# Learned estimates of DFT results for real and hypothetical materials

When TiMo(PO4)3 (Cc) is calculated with ML-DFT-r2SCAN, the estimated band-gap deformation potential dE_g/d ln V is -0.76 eV.
When PbNiNa2F8 (I-4m2, No. 119) is calculated with ML-r²SCAN + spin-orbit coupling, the conduction-band spin splitting is 0.0 meV.
We ran ML-r²SCAN+rVV10 on Zn12As6RuSe2O35 (C2/m, No. 12) and found that its K/μ is 2.58.
We ran ML-DFT-r2SCAN on KLi2BO3 (Pnma) and found that its electronic contribution to the polarizability is 6.27 Å³ per formula unit.
When Al2Ag10La (Fmmm, No. 69) is calculated with ML-DFT-r2SCAN, the ρλ along the worst axis is 20.2 ×10⁻¹⁶ Ω m².
When Ca2ScS2O12As (I4_1/a, No. 88) (evaluated at temperature T = 300 K) is calculated with ML-DFT-r2SCAN, the isochoric heat capacity per unit volume is 2.37 MJ/(m³ K).
We ran ML-DFT-r2SCAN on Zn4CaF10 (I4/mmm, No. 139) and found that its m* of holes parallel to the (001) plane is 2.91 m_0.
When FeAs2PtS7 (Ima2, No. 46) is calculated with ML-r²SCAN+rVV10 shifted to the HSE06 gap, the 589 nm birefringence is 0.76.
When NiGe6 (Pmna, No. 53) is calculated with ML-DFT-r2SCAN, the Im ε_inter at ħω = 0.75 eV is 28.6.
When AgGeSiP3 (P2_1, No. 4) is calculated with ML-r²SCAN and r²SCAN+rVV10, the electronic contribution to the polarizability is 23.3 Å³ per formula unit.
When rhodium(III) phosphate (RhPO4) (P2/c, No. 13) is calculated with ML-r²SCAN+U shifted to the HSE06 gap, the birefringence Δn at long wavelengths is 0.108.
We ran ML-DFT-r2SCAN on Hf2N (Pnnm) and found that its Young's modulus E is 297 GPa.